Machine-learning estimates, not calculations

AlB2-type ThNi₂ (0001)/cubic Cs₂PtCl₆ (111) stack | ML-r2SCAN+rVV10 (remark: this method failed a lab check: work of separation) | work of separation: 2 J/m²
L21 Co₂MnGe (110)/monoclinic TiO (201) stack | ML-r2SCAN+rVV10 | work of separation: 2.9 J/m²
Ce (001)/WO₃ (1̄01) | ML-r2SCAN+rVV10 (remark: this method failed a lab check: a work of adhesion's change between two substrates) | work of separation: 2.1 J/m²
body-centered cubic Na (100)/ilmenite-type CaSnO₃ (101̄4) stack | ML-r2SCAN+rVV10 (remark: this method failed a lab check: work of separation) | work of separation: 0.9 J/m²